| Formula | Symmetry | System | Method | Valence band maximum below the vacuum level [eV] |
|---|---|---|---|---|
| monoclinic K3NpO4(OH)2·3H2O(0 0 1) surface | C2/c, No. 15 | from the bulk band edges | ML-DFT (r2SCAN) | 5.50 |
| La2NiTeO6 | P21/c | (10-1) surface, from the bulk band edges | ML-hybrid DFT (HSE06) | 5.21 |
| rhombohedral Sr2Ti7O16 (strontium titanium oxide) | R-3, No. 148 | (11-23) slab, from the bulk band edges | ML-DFT (r2SCAN) | 6.81 |
| orthorhombic Sr3AlSb3 (strontium aluminum antimonide) | Cmce, No. 64 | (1 0 0) slab, from the bulk band edges | ML-r²SCAN+rVV10 | 3.82 |